Machine-learning estimates for real and hypothetical materials

| Compound | Functional | Electron injection barrier [eV] |
|---|---|---|
| Ni(111) coating on MgO(110) | ML-r2SCAN+rVV10 with HSE06 band edges | 3.2 |
| CuAu(101) coating on PbWO₄(001) | ML-r2SCAN+rVV10 with HSE06 band edges | 1.5 |
| Nb(110) coating on NaF(001) | ML-r2SCAN+rVV10 with HSE06 band edges | 2.4 |
| Ru(0001) coating on Li₃PO₄(110) | ML-r2SCAN+rVV10 with HSE06 band edges | 4.6 |
| Cr(110) coating on β-silicon nitride-type Si₃N₄(101̄0) | ML-r2SCAN+rVV10 with HSE06 band edges | 3.2 |
| Mg(0001) coating on La-terminated La₂SiO₅(010) | ML-r2SCAN+rVV10 with HSE06 band edges | 1.5 |
| Al₃Sc(111) coating on Mg₂SiO₄(100) | ML-r2SCAN+rVV10 with HSE06 band edges | 2.8 |
| Al(001) coating on MgWO₄(1̄11) | ML-r2SCAN+rVV10 with HSE06 band edges | 0.5 |